Within ML-r2SCAN with HSE06 band edges, Ta on Mg's site in Mg4Ta2O9 (P-3c1) (in the growth that favours it most) (remark: further charges may be stable) is found to have a defect formation energy ΔH_D,q (q = +1, E_F = E_V) of -2.21 eV.
Within ML-r2SCAN+rVV10 shifted to the HSE06 gap, BaAl2Te4 (Cccm) is found to have a refractive index extrapolated to infinite wavelength of 2.51.
Ac3Zn2Bi4 (C2/m) was studied in ML-r2SCAN+rVV10, where its longitudinal sound velocity v_L equals 2.94 km s⁻¹.
CsFeSeO6 (P3m1) was studied in ML-r2SCAN+U, where its ab-plane hole mass equals 8.8 m₀.